None of the values below was calculated or measured; each is a machine-learned estimate of what the named method would yield. Some random noise has been added.

With the ML-predicted r2SCAN functional, the best-site segregation energy (interface minus semiconductor interior) for the Hf2Ga3/Ge(111) heterointerface hosting an interstitial W atom (remark: an idealized interface) works out to about -3.12 eV.
Evaluating the defect-pair binding energy (all species neutral, positive for attraction) for the 1NN complex of Zn on the Al sublattice with an extra B atom between lattice sites in rhombohedral LaAlO3 with ML-predicted HSE06 gives 5.2 eV.
If you need the interface segregation energy (lowest-energy interface site minus semiconductor bulk site) for an interstitial Cr atom at the boundary between Si(111) and a film of Ir (remark: an idealized interface), ML-predicted r2SCAN gives -1.8 eV.
[ML-predicted HSE06] The defect-defect binding energy for SiGe, ordered as zinc blende (the real alloy is random) with Br occupying one Ge site sitting right next to Ru occupying one Ge site (remark: all defects neutral) is about 1.8 eV.
System: a single Nb atom replacing Ge directly beside Sb occupying one O site in rutile GeO2 (remark: all defects neutral); functional: ML-predicted HSE06; pairwise binding energy: 0.4 eV.
For Al occupying one Ge site at the Ge(111) face beneath a layer of BaSi (remark: an idealized interface), the dopant segregation energy expected from ML-predicted r2SCAN is about -0.4 eV.
ML-predicted r2SCAN+rVV10 relaxed work of separation (cost per unit area of detaching the film, with the impurity on the more favourable face) for the interface between In(101) and Al-ended aluminium diboride-type AlB2(0001) containing an amount of S equivalent to 3/4 ML (remark: this method has passed no lab check, and failed one on pairs that react): 0.3 J/m².
Within ML-predicted HSE06, the binding energy (neutral pair relative to its separate neutral parts, positive if bound) for the nearest-neighbour pair of substitutional Au on the Ga site and the P_Sb substitutional defect in zinc-blende GaSb comes to about -0.1 eV.
As for an interface holding F at a coverage of 2/3 ML between Ru(0001) and tetragonal zirconia-type HfO2(001) (remark: not checked against measurements), the film-substrate work of separation (including relaxation, with the impurity remaining on the surface where it is more stable) with ML-predicted r2SCAN comes out at 0.85 J/m2.
When the Au_Cu substitutional defect directly beside Hf on the Cu sublattice in Cu2O (remark: all defects neutral) is treated with ML-predicted HSE06, the pairwise binding energy is about 0.5 eV.
Evaluating the neutral-pair binding energy (positive when the pair is more stable than its separate neutral parts) for monoclinic ZrO2 with Pd substituting for Zr sitting right next to an extra Pt atom between lattice sites with ML-predicted HSE06 gives 4.96 eV.
